Output of a DFT surrogate for real and hypothetical materials.

[ML-r2SCAN meta-GGA] stack with a mixed oxide of barium (75%) and indium (25%) between amorphous SiO2 and amorphous HfO2 (remark: a learned potential made the glass; this method failed a lab check; the HfO2 is largely crystalline): ΔVt = -1.149 V
[an ML model of the study of adsorption in HSE06+D4 (starting from r2SCAN+rVV10's structures)] AsCo23 in Pm-3n, no. 223, (111) facet: ΔE_O* (HSE06+D4) = -0.31 eV
[ML-HSE06 hybrid DFT] BiScS3 in P2_1/m, no. 11, Zr_Sc center (remark: further charges may be stable): (0/+) charge transition level above the VBM = 1.74 eV
[ML-r2SCAN+rVV10] Fm-3m Co(111) on Pm-3m BaSnO3(100) (remark: this method failed a lab check): separation work = 2.00 J/m2
[ML-DD-RSH-CAM] Zn2SnSiAs4 in I-4, no. 82, Sb_Sn center (remark: further charges may be stable): (0/+) charge transition level above the VBM = 1.25 eV
[ML-r2SCAN meta-GGA] LaSrAu2 in P4/mmm, no. 123: formation energy = -0.82 eV/atom
[ML-r2SCAN meta-GGA] non-crystalline ZrTaSrOx (Zr:Ta:Sr = 92:4:4) (remark: a learned potential made the glass): dielectric constant κ (static) = 23.5
[ML-HSE06 hybrid DFT] BeAl2Ge2As4 in P1: estimated band-gap energy = 1.03 eV
[ML-r2SCAN+rVV10] BaSnIr2SF14 in P-1, no. 2: hole mass = 27.4 m₀
[ML-r2SCAN meta-GGA] Ba2B10O17 in P-1: static relative permittivity = 6.23
[ML-HSE06 hybrid DFT] Ca4Sb2O9 in P6_3/m, no. 176: high-frequency relative permittivity = 3.17
[ML-r2SCAN+rVV10] amorphous Ga59Al29Si12 oxide (remark: a learned potential made the glass): Young's modulus (Y) = 116 GPa
[ML-r2SCAN+rVV10] AlIrSe3 in P21/m: shear elastic modulus = 23.4 GPa
[ML-r2SCAN+rVV10] BaScAgTe3 in P2_1/m, no. 11: shear elastic modulus = 20.3 GPa
[ML-r2SCAN meta-GGA] Ra2SrY2O6 in P1 (remark: without LO-TO splitting): ω_max(Γ) = 574 1/cm
[ML-r2SCAN+rVV10] Fm-3m Pd(110) on Cmce BaB2Se6(001) (remark: this method failed a lab check): separation work = 1.59 J/m2